Rough figures, taken from calculations and perturbed at random

α-Al2O3, C on O's site next to Ti on Al's site / approximate HSE06 (remark: C_O–Ti_Al(+5) may not be converged; C_O(+4) may not be converged) / complex binding energy for total charge +5: -1.75 eV
LaAlO3, diffusing Ag interstitials with charge +2, rhombohedral, unpaired electrons: 1 / approximate r2SCAN / energy barrier for diffusion (excluding formation) (in all three dimensions): 1.91 eV